Note: every value here is a machine-learned estimate of the named method's result; none was calculated or measured. Some random noise has been added.

Density functional theory with ML-estimated hybrid DFT (HSE06) puts the binding energy for neutral defects (isolated defects minus complex) for the silver–tantalum complex (Ag_Ge–Ta_Ge) in diamond-cubic germanium (Fd-3m, no. 227) at about 1.3 eV.
What does ML-estimated DFT (r2SCAN) give for the segregation energy (best interface site versus semiconductor bulk, negative values favour pile-up) of an extra Sc atom between lattice sites placed at the Re-on-Si(111) interface (remark: an idealized interface)? about -1.5 eV.
Note on a film of In(101) on ZnO(112̄0) (wurtzite type) with 6.9e14 S atoms per square centimetre at the interface (remark: not checked against measurements): relaxed separation work (lower of the values for leaving the impurity on the film or on the substrate) with ML-estimated DFT (r2SCAN) is 0.9 J m-2.
With the ML-estimated hybrid DFT (HSE06) functional, the binding energy Eb (neutral defects, isolated defects minus complex) for a vacancy of S next to Pt on Mo's site in 2H-MoS2 (P63/mmc) works out to about 2.03 eV.
Within the ML-estimated hybrid DFT (HSE06) approximation, the pair binding energy for neutral defects (energy cost of separating the pair) for Bi substituting for Te paired with Cl substituting for Te in CdTe takes the value 0.98 eV.
If you need the segregation energy (dopant energy at the best interface site minus that inside the semiconductor) for a substitutional In atom placed at the NbGe₂ (CrSi2 type)-on-SiGe(110) interface (remark: an idealized interface), ML-estimated DFT (r2SCAN) gives -1.0 eV.
The ML-estimated hybrid DFT (HSE06) result for the pair binding energy for neutral pair from neutral constituents (positive means attraction) of the bismuth–sulfur complex (Bi_{O}–S_{O}) in baddeleyite (zirconium(IV) oxide) is 0.44 eV.
